ML estimates for known or invented materials (not first-principles results)

We ran ML-r²SCAN on a-SiO2/(Sr,Nd)Ox/a-HfO2 (Sr:Nd = 75:25 in the interlayer) (remark: a learned potential made the glass; this method failed a lab check; the HfO2 is largely crystalline) and found that its threshold-voltage change (ΔVTH) is -1.045 V.
We ran ML-r²SCAN on a-SiO2/RbO_x/a-HfO2 (remark: a learned potential made the glass; this method failed a lab check; the HfO2 is largely crystalline) and found that its threshold-voltage change (ΔVTH) is -2.192 V.
We ran ML-r²SCAN on amorphous SiO2/HfO2 with an oxide layer of 50% Ce and 50% Ti (remark: a learned potential made the glass; this method failed a lab check; the HfO2 is largely crystalline) and found that its threshold-voltage change (ΔVTH) is -0.388 V.
We ran ML-r²SCAN on amorphous SiO2/HfO2 with an oxide layer of 75% Lu and 25% Po (remark: a learned potential made the glass; this method failed a lab check; the HfO2 is largely crystalline) and found that its threshold-voltage change (ΔVTH) is -0.614 V.
When a-SiO2/(Cs,Sn)Ox/a-HfO2 (Cs:Sn = 75:25 in the interlayer) is calculated with ML-r²SCAN (remark: a learned potential made the glass; this method failed a lab check; the HfO2 is largely crystalline), the threshold-voltage change (ΔVTH) is -1.749 V.
When a-SiO2/(Al,Ti)Ox/a-HfO2 (Al:Ti = 50:50 in the interlayer) is calculated with ML-r²SCAN (remark: a learned potential made the glass; this method failed a lab check; the HfO2 is largely crystalline), the threshold-voltage change (ΔVTH) is 0.081 V.
When a-SiO2/(Ga,Sm)Ox/a-HfO2 (Ga:Sm = 75:25 in the interlayer) is calculated with ML-r²SCAN (remark: a learned potential made the glass; this method failed a lab check; the HfO2 is largely crystalline), the threshold-voltage change (ΔVTH) is -0.084 V.
When amorphous SiO2/HfO2 with a dipole layer of Zr oxide (3.6×10¹⁴ cations/cm²) is calculated with ML-r²SCAN (remark: a learned potential made the glass; this method failed a lab check; the HfO2 is largely crystalline), the threshold-voltage change (ΔVTH) is -0.091 V.
We ran ML-r²SCAN on a-SiO2/(Ti,B)Ox/a-HfO2 (Ti:B = 75:25 in the interlayer) (remark: a learned potential made the glass; this method failed a lab check; the HfO2 is largely crystalline) and found that its threshold-voltage change (ΔVTH) is -0.097 V.
We ran ML-r²SCAN on amorphous SiO2/HfO2 with an oxide layer of 75% Na and 25% Y (remark: a learned potential made the glass; this method failed a lab check; the HfO2 is largely crystalline) and found that its threshold-voltage change (ΔVTH) is -1.359 V.
When a-SiO2/(Lu,Nd)Ox/a-HfO2 (Lu:Nd = 75:25 in the interlayer) is calculated with ML-r²SCAN (remark: a learned potential made the glass; this method failed a lab check; the HfO2 is largely crystalline), the threshold-voltage change (ΔVTH) is -0.326 V.
When a-SiO2/(Ti,Bi)Ox/a-HfO2 (Ti:Bi = 75:25 in the interlayer) is calculated with ML-r²SCAN (remark: a learned potential made the glass; this method failed a lab check; the HfO2 is largely crystalline), the threshold-voltage change (ΔVTH) is -0.265 V.